Calculated results with some random noise added

Formula & Space group & System & Theory & Remark & Result \\
\hline
monoclinic HfO2 & - & Y-on-Hf substitution adjacent to Si occupying one Hf site & approximate HSE06 & the host may rearrange around Si_Hf–Y_Hf(+1) & thermodynamic charge transition level (+1/0) from the valence band 0.26 eV \\
HfZrO4 & Pc & nearest-neighbor pair of interstitial H and a La_Zr substitution, an ordered alloy & approximate HSE06 & - & location of ε(+1/0) above the valence band edge 0.82 eV \\
wurtzite AlN & - & B in place of one Al atom next to Zr on the Al site & approximate HSE06 & some electrons of B_Al–Zr_Al(-2) may be the host's own & energy of the -1/-2 transition above the valence band top 5.56 eV \\
α-Al2O3 & R-3c & Ge replacing an Al atom next to Hf at an Al site & approximate HSE06 & some electrons of Ge_Al–Hf_Al(-4) may be the host's own; Ge_Al–Hf_Al(-4) may not be converged; the host may rearrange around Ge_Al–Hf_Al(-4) & position of the -2/-4 level above the VBM 7.98 eV \\